# Learned estimates of DFT results for known or invented materials (not first-principles results)

ML-HSE06 on a learned potential's paths run on CdZn4Se5 (space group R3m), interstitial Zn diffusion, ion charge: 2, path: the easiest finished: migration energy ΔE_m = 0.72 eV
ML-r2SCAN0 run on AlZn6InP6O24 (space group C2/c) finished: estimated band gap = 6.80 eV
ML-r²SCAN run on Sr2Rh4PdBi3 (space group P-4m2) finished: estimated band gap = 0.00 eV
ML-r²SCAN run on Ga6FeRu3 (space group Cm) (remark: without LO-TO splitting) finished: highest-frequency Γ mode without LO–TO splitting = 290 cm-1